Machine-learning estimates, not calculations

4H-SiC (P63mc), Cr on Si's site next to a vacancy of C | surrogate HSE06 hybrid DFT (remark: shallow levels aren't counted) | transition level ε(1−/2−) measured from the VBM 2.56 eV
low quartz (SiO2), Be_{Si}-C_{O} | ML-estimated HSE06 hybrid DFT (remark: shallow levels aren't counted) | transition level ε(2−/4−) measured from the VBM 6.95 eV
polar orthorhombic HfO2 (No. 29), niobium dopant on a hafnium site paired with an interstitial vanadium atom | ML-predicted HSE06 hybrid DFT (remark: shallow levels aren't counted) | transition level ε(3−/4−) measured from the VBM 5.66 eV
corundum (Al2O3), In_{Al}-Mg_{Al} | surrogate HSE06 hybrid DFT (remark: shallow levels aren't counted) | transition level ε(1+/0) measured from the VBM 0.3 eV